## Sm3AgMo18Se27 (R-3)
ML-DFT-r2SCAN results
bulk elastic modulus: 68 GPa

## Ca2CuNbO6 (P21/c)
ML-DFT-r2SCAN results
hole effective mass m_h*: 3.5 m_0

## amorphous cobalt-aluminum-silicon alloy (51 at.% Co, 32 at.% Al and 17 at.% Si)
ML-DFT-r2SCAN results
remark: a learned potential made the glass; the modulus is about 15% above a fully relaxed glass's
Young's modulus: 176 GPa

## Sr2LaAlGe2O9 (C2/c), (010) surface
ML-DFT-r2SCAN results
surface energy: 1.12 J m⁻²

## Rb2Ba2Na3Hg2Sb2P4 (P-1)
ML-DFT-PBEsol results
predicted band gap: 0.04 eV

## Ba3Zn5 (P63/mmc)
ML-DFT-r2SCAN results
G-modulus: 9.2 GPa

## SrCrO3 (P4/mbm)
ML-DFT-r2SCAN results
hole effective mass m_h*: 2.95 m_0

## (11-20)-oriented GdYZnS4 surface (R3), from the bulk band edges
ML-DFT-HSE06 results
ionization potential: 6.81 eV

## CaTb10Si36H20PbO10 (P-1)
ML-r2SCAN+rVV10 results
hole effective mass m_h*: 0.92 m_0

## Lu2ZnS4 (Fd-3m), S vacancy, in the growth that favours it most
ML-r2SCAN with HSE06 band edges results
remark: further charges may be stable
formation energy for E_F in the middle of the band gap: 0.36 eV

## amorphous Ta30Sb32Te18P20
ML-r2SCAN with HSE06's shift results
remark: a learned potential made the glass; this method failed a lab check
predicted E_g (Tauc): 1.31 eV

## (211)-oriented BaTaO3 surface (Pm-3m)
ML-DFT-r2SCAN results
E_vac − E_F: 2.58 eV